Task: estimate the ML-r²SCAN result for Nb18Zn2Tc15F (R-3m, rhombohedral).
Answer: average interband ε₂ between 800 and 2500 nm 54.0

Task: estimate the ML-r²SCAN result for Sr6Zn6Fe5Pd2O (P4/mmm).
Answer: average interband ε₂ between 800 and 2500 nm 32.1

Task: estimate the ML-r²SCAN result for ordered In0.75Ga0.25Ag (R-3m, rhombohedral).
Answer: average interband ε₂ between 800 and 2500 nm 41.0

Q: What does ML-r²SCAN give for HfRu2 (I4_1/amd, tetragonal)?
A: The average interband ε₂ between 800 and 2500 nm is 53.8.

Task: estimate the ML-r²SCAN result for Ta3Ir4Zn (P4/mmm).
Answer: average interband ε₂ between 800 and 2500 nm 17.2

Q: What does ML-r²SCAN give for Zr8Ge5As (I-4, tetragonal)?
A: The average interband ε₂ between 800 and 2500 nm is 29.7.

Q: What does ML-r²SCAN+rVV10 give for Sc9SbTe3Se8 (Cc, monoclinic)?
A: The average interband ε₂ between 800 and 2500 nm is 9.4.

Q: What does ML-r²SCAN give for Y6ZnSe5 (C2/m, monoclinic)?
A: The average interband ε₂ between 800 and 2500 nm is 17.1.

Task: estimate the ML-r²SCAN result for La2Co9Si6Ni9 (Pmmn, orthorhombic).
Answer: average interband ε₂ between 800 and 2500 nm 47.2

Q: What does ML-r²SCAN give for MgMn3Fe2Co6Sn4C4 (P4/mmm, tetragonal)?
A: The average interband ε₂ between 800 and 2500 nm is 29.7.

Task: estimate the ML-r²SCAN result for Ni3PtCu2B3 (I4_1/amd, tetragonal).
Answer: average interband ε₂ between 800 and 2500 nm 35.8

Q: What does ML-r²SCAN give for Pd5S (Cmmm)?
A: The average interband ε₂ between 800 and 2500 nm is 49.9.

Task: estimate the ML-r²SCAN result for Mn3TiN3 (P4/mmm, tetragonal).
Answer: average interband ε₂ between 800 and 2500 nm 22.6

Task: estimate the ML-r²SCAN+rVV10 result for SrScSe4 (P2/m, monoclinic).
Answer: average interband ε₂ between 800 and 2500 nm 3.7

Task: estimate the ML-r²SCAN result for BaSrTiGe4Pd (P-42m, tetragonal).
Answer: average interband ε₂ between 800 and 2500 nm 25.4

Task: estimate the ML-r²SCAN result for Ba4SrB3Y6 (Im-3m, cubic).
Answer: average interband ε₂ between 800 and 2500 nm 26.7

Task: estimate the ML-r²SCAN+rVV10 result for Ag2Sn3Ge6Bi15 (Immm, orthorhombic).
Answer: average interband ε₂ between 800 and 2500 nm 72.6

Q: What does ML-r²SCAN give for Ba2PdAl2 (R-3m, rhombohedral)?
A: The average interband ε₂ between 800 and 2500 nm is 23.9.

Task: estimate the ML-r²SCAN+rVV10 result for AgBi2GeTe4 (P2/m, monoclinic).
Answer: average interband ε₂ between 800 and 2500 nm 34.7

Task: estimate the ML-r²SCAN result for Zr3Ag2 (I4/mmm, tetragonal).
Answer: average interband ε₂ between 800 and 2500 nm 37.1

Task: estimate the ML-r²SCAN result for Y2Rh5Sn (Pbam, orthorhombic).
Answer: average interband ε₂ between 800 and 2500 nm 38.2

Q: What does ML-r²SCAN give for Ba2Ag3Ge4Au (I4_1/a, tetragonal)?
A: The average interband ε₂ between 800 and 2500 nm is 30.3.

Task: estimate the ML-r²SCAN result for Al3Co3PdRuO (Pmmm, orthorhombic).
Answer: average interband ε₂ between 800 and 2500 nm 29.4

Q: What does ML-r²SCAN give for ZrAuRhIn (F-43m)?
A: The average interband ε₂ between 800 and 2500 nm is 27.5.

Task: estimate the ML-r²SCAN result for Nb3Tc2 (R-3m, rhombohedral).
Answer: average interband ε₂ between 800 and 2500 nm 43.1

Q: What does ML-r²SCAN give for TeAg4Al3 (C2/m, monoclinic)?
A: The average interband ε₂ between 800 and 2500 nm is 44.7.

Q: What does ML-r²SCAN+rVV10 give for Hf4Co3Pd2 (P21/m)?
A: The average interband ε₂ between 800 and 2500 nm is 37.7.

Task: estimate the ML-r²SCAN result for CrCo2B4 (Immm).
Answer: average interband ε₂ between 800 and 2500 nm 31.4

Task: estimate the ML-r²SCAN result for HfZrCrNiGePt (P-3m1).
Answer: average interband ε₂ between 800 and 2500 nm 30.1

Q: What does ML-r²SCAN+rVV10 give for Ba6Au2Ga (Fmmm, orthorhombic)?
A: The average interband ε₂ between 800 and 2500 nm is 22.0.

Task: estimate the ML-r²SCAN result for ScCo2NiSn2Te2Pd2 (Pmmm, orthorhombic).
Answer: average interband ε₂ between 800 and 2500 nm 28.6

Task: estimate the ML-r²SCAN result for Pd3IrAu4 (P-3m1, trigonal).
Answer: average interband ε₂ between 800 and 2500 nm 50.2